Rough figures, taken from calculations and perturbed at random

monoclinic HfO2 in P21/c, In on Hf's site next to Ta on Hf's site / approximate HSE06 / transition level above valence band (0/-1): 4.95 eV